Neural-network predictions for materials that may not exist (not calculations):

With ML-r2SCAN+rVV10, we obtain for Mg2GeS3 (10-10) (P-3m1) a surface energy of 0.65 J m-2.

With ML-DFT-r2SCAN, we obtain for intermetallic CaPd2Cd (110) (I4/mmm) a surface energy of 0.89 J m-2.

Calculations on the (110) surface of lithium zinc phosphide (LiZnP) (F-43m) with ML-r2SCAN+rVV10 yield a surface energy of 0.85 J m-2.

Calculations on the (321) surface of Cs2Ba2Te3 (I4/mmm) with ML-r2SCAN+rVV10 yield a surface energy of 0.32 J m-2.

Calculations on intermetallic Nb4VMo (0001) (P-3m1) with ML-DFT-r2SCAN yield a surface energy of 2.58 J m-2.

Calculations on Li4Mg24Zn8Hf3O40 (001) (P1) with ML-DFT-r2SCAN yield a surface energy of 0.96 J m-2.

With ML-DFT-r2SCAN, we obtain for the (001) surface of titanium iridium silicide (Ti2IrSi2) (P4/mbm) a surface energy of 2.42 J m-2.

Calculations on the (113) surface of Sr2CaGeN (P4/mmm) with ML-DFT-r2SCAN yield a surface energy of 0.71 J m-2.

With ML-DFT-r2SCAN, we obtain for Cd3SSe2 (10-12) (P3m1) a surface energy of 0.43 J m-2.

Calculations on the (110) surface of sodium nickel fluoride (Na2NiF5) (C2/c) with ML-r2SCAN+U+rVV10 yield a surface energy of 0.46 J m-2.

With ML-DFT-r2SCAN, we obtain for intermetallic PtCu2 (100) (Fm-3m) a surface energy of 1.85 J m-2.

Calculations on the (10-11) surface of yttrium aluminum iridium telluride (YAlIrTe) (P-3m1) with ML-r2SCAN+rVV10 yield a surface energy of 0.89 J m-2.

Calculations on the (11-20) surface of lead magnesium oxide (PbMgO3) (R3c) with ML-DFT-r2SCAN yield a surface energy of 1.37 J m-2.

With ML-DFT-r2SCAN, we obtain for K2Al2O(AsO4)2 (101) (P-1) a surface energy of 0.55 J m-2.

With ML-DFT-r2SCAN, we obtain for Ba4Tl6Mo21Ir6O3 (001) (P4mm) a surface energy of 0.34 J m-2.

With ML-r2SCAN+rVV10, we obtain for Ca9O4Br10 (110) (P4/n) a surface energy of 0.41 J m-2.